Predictions of a model fitted to DFT (not calculations).

According to ML-DFT (r2SCAN), rhombohedral Zn2Ti16Ba2O25 (space group R3, rhombohedral) has a Drude plasma energy ħΩ_p of 0.88 eV.
At the ML-DFT (r2SCAN) level, orthorhombic Al7Fe5Zr (space group Imm2, orthorhombic) shows a Drude plasma energy ħΩ_p of 3.09 eV.
At the ML-DFT (r2SCAN) level, triclinic Ni3S4 (space group P-1, triclinic) shows a Drude plasma energy ħΩ_p of 2.13 eV.
At the ML-DFT (r2SCAN) level, orthorhombic Sc3Pd2Sr3 (space group Cmcm, orthorhombic) shows a Drude plasma energy ħΩ_p of 1.92 eV.
At the ML-DFT (r2SCAN) level, Zr5RhNi4 (space group P4/mmm) shows a Drude plasma energy ħΩ_p of 4.79 eV.
According to ML-DFT (r2SCAN), W3SbP8 (space group Cm) has a Drude plasma energy ħΩ_p of 2.21 eV.
At the ML-DFT (r2SCAN) level, orthorhombic AlCo2Sr2 (space group Cmmm, orthorhombic) shows a Drude plasma energy ħΩ_p of 2.68 eV.
At the ML-DFT (r2SCAN) level, Ti5Ga3Al (space group P63/mcm) shows a Drude plasma energy ħΩ_p of 2.38 eV.